Neural-network predictions:

At the ML-r2SCAN level, Mg2TbTaN4 (Pmn21, No. 31) (remark: without LO-TO splitting) shows a highest Γ-point phonon frequency of 826 cm^-1.
According to ML-r2SCAN, SrMn6Ge6 (Cm) (remark: without LO-TO splitting) has a highest Γ-point phonon frequency of 281 cm^-1.
According to ML-r²SCAN+U, Li2Co5Ag3F20 (P21/c, No. 14) (remark: without LO-TO splitting) has a highest Γ-point phonon frequency of 611 cm^-1.
According to ML-HSE06, BaSiAs8O12F6 (P2/m, No. 10) (remark: without LO-TO splitting) has a highest Γ-point phonon frequency of 960 cm^-1.
At the ML-r²SCAN+rVV10 level, KSnP (P63mc, No. 186) (remark: without LO-TO splitting) shows a highest Γ-point phonon frequency of 318 cm^-1.
According to ML-r²SCAN+rVV10, KNa2VO4 (I-42m, No. 121) (remark: without LO-TO splitting) has a highest Γ-point phonon frequency of 842 cm^-1.
According to ML-r²SCAN+rVV10, TiTe2 (Ibam, No. 72) (remark: without LO-TO splitting) has a highest Γ-point phonon frequency of 295 cm^-1.
According to ML-r²SCAN+U+rVV10, YAuF6 (P-1, No. 2) (remark: without LO-TO splitting) has a highest Γ-point phonon frequency of 614 cm^-1.
At the ML-r2SCAN level, PbAs2S6 (P-31m, No. 162) (remark: without LO-TO splitting) shows a highest Γ-point phonon frequency of 357 cm^-1.
According to ML-r²SCAN+rVV10, Tl2PdCl4 (P4/mmm, No. 123) (remark: without LO-TO splitting) has a highest Γ-point phonon frequency of 320 cm^-1.
According to ML-r2SCAN, Nd2InAgSnS7 (P1, No. 1) (remark: without LO-TO splitting) has a highest Γ-point phonon frequency of 364 cm^-1.
According to ML-r²SCAN+rVV10, La2Pd (Pnma, No. 62) (remark: without LO-TO splitting) has a highest Γ-point phonon frequency of 126 cm^-1.
At the ML-r2SCAN level, Sr2CdSn (Cmcm, No. 63) (remark: without LO-TO splitting) shows a highest Γ-point phonon frequency of 151 cm^-1.
According to ML-r2SCAN, AgTaTe2 (P21/m, No. 11) (remark: without LO-TO splitting) has a highest Γ-point phonon frequency of 208 cm^-1.
According to ML-r²SCAN+U, UWO6 (P1) (remark: without LO-TO splitting) has a highest Γ-point phonon frequency of 990 cm^-1.
According to ML-r2SCAN, Sr2CuIrO6 (Fm-3m, No. 225) (remark: without LO-TO splitting) has a highest Γ-point phonon frequency of 734 cm^-1.
According to ML-r²SCAN+U, NiPt(BO3)2 (R-3) (remark: without LO-TO splitting) has a highest Γ-point phonon frequency of 1271 cm^-1.
According to ML-r2SCAN, Ac2ZnO4 (Ia-3, No. 206) (remark: without LO-TO splitting) has a highest Γ-point phonon frequency of 593 cm^-1.
At the ML-r²SCAN+U level, Mg4VF10 (C2/m, No. 12) (remark: without LO-TO splitting) shows a highest Γ-point phonon frequency of 557 cm^-1.
According to ML-r²SCAN+rVV10, Ba2ScGaS5 (Cmc21, No. 36) (remark: without LO-TO splitting) has a highest Γ-point phonon frequency of 398 cm^-1.
According to ML-r²SCAN+U, MgMoS4 (P-42m, No. 111) (remark: without LO-TO splitting) has a highest Γ-point phonon frequency of 497 cm^-1.
According to ML-r²SCAN+U, Li2DyV3CuO8 (P1, No. 1) (remark: without LO-TO splitting) has a highest Γ-point phonon frequency of 683 cm^-1.
At the ML-r2SCAN level, YIn4SbSeO12 (I41/a, No. 88) (remark: without LO-TO splitting) shows a highest Γ-point phonon frequency of 718 cm^-1.
According to ML-r2SCAN, Sr2MgTe3 (C2/c, No. 15) (remark: without LO-TO splitting) has a highest Γ-point phonon frequency of 223 cm^-1.
At the ML-PBEsol+U level, Mg2NiPdPt2W3O14 (I-4, No. 82) (remark: without LO-TO splitting) shows a highest Γ-point phonon frequency of 857 cm^-1.
According to ML-r2SCAN, Ba9Hf7Ru3O25 (P63/mmc, No. 194) (remark: without LO-TO splitting) has a highest Γ-point phonon frequency of 808 cm^-1.
At the ML-r2SCAN level, Ti12In2C3O34 (P1, No. 1) (remark: without LO-TO splitting) shows a highest Γ-point phonon frequency of 1658 cm^-1.
According to ML-HSE06, Li2Ge2O5 (Ccc2) (remark: without LO-TO splitting) has a highest Γ-point phonon frequency of 929 cm^-1.
At the ML-r²SCAN+rVV10 level, CuRhS2 (P63mc, No. 186) (remark: without LO-TO splitting) shows a highest Γ-point phonon frequency of 422 cm^-1.
According to ML-r2SCAN, HfGdO3 (R3) (remark: without LO-TO splitting) has a highest Γ-point phonon frequency of 626 cm^-1.
According to ML-PBEsol, Rb3(SO4)F (I4/mcm, No. 140) (remark: without LO-TO splitting) has a highest Γ-point phonon frequency of 1066 cm^-1.
According to ML-r2SCAN, Al3Tl3As2N4 (Pbca, No. 61) (remark: without LO-TO splitting) has a highest Γ-point phonon frequency of 844 cm^-1.